Calculated results with some random noise added

HfO2 (Pca21), F on O's site next to La on Hf's site; approximate HSE06; binding energy Eb for (F_{O}-La_{Hf})^+ formed from F_{O}^+ + La_{Hf}^0 (energy released on pairing): 0.76 eV